Estimates, from a fitted model

# ML-estimated average atomic volume [Å³/atom]; ML-estimated shear modulus [gigapascals]; ML-estimated Debye temperature Θ_D [kelvin]
KTeHSeO₇: 14.11, 19, 280
Bi₃Ge₂Br₅O₆: 20.4, 21, 190
Mn₄Co₂Ni₃P₂O₁₈: 10.41, 61, 510
SmMoS4Cl: 23.8, 18, 230
Lu₂CuTe₂Se₂O₁₄ [P-1, no. 2]: 13.77, 34, 320
Hg2AgInSe4 [I-42m]: 27.8, 15, 160
MnRh(AsO₄)₂: 12.28, 44, 410
Al₅OSc: 15.99, 64, 570